{"compound": "NaMg4Al", "space_group": "P-6m2", "method": "ML-r²SCAN", "Fermi-level density of states [per eV per atom]": 0.379}
{"compound": "Na4CdP7I", "space_group": "Cm", "method": "ML-r²SCAN and r²SCAN+rVV10", "highest longitudinal-optic (LO) polar mode frequency [cm-1]": 471}
{"compound": "orthorhombic Y₂RhPtIn₄", "space_group": "#38", "method": "ML-r²SCAN", "maximum plasma frequency [eV]": 4.53}
{"compound": "Pd8Ga2In", "space_group": "C2/m", "method": "ML-r²SCAN", "reflectivity at 633 nm [%]": 60.9}
{"compound": "a-Ge₀.₈₅Sn₀.₀₈Ta₀.₀₇O₂.₀₄", "method": "ML-r²SCAN+rVV10", "remark": "a learned potential made the glass", "average bond length [Å]": 1.795}
{"compound": "triclinic C₂₄H₃₄CoN₂O₁₀", "space_group": "#2", "method": "ML-r²SCAN+rVV10", "K [GPa]": 15}
{"compound": "Li2Ti(PO4)2", "space_group": "P-3", "method": "ML-r²SCAN + spin-orbit coupling", "spin-splitting strength α in the conduction band [eV Å]": 0.0000}
{"compound": "Ru3Zn", "space_group": "P21/m", "method": "ML-r²SCAN", "calculated density [g/cm³]": 11.4}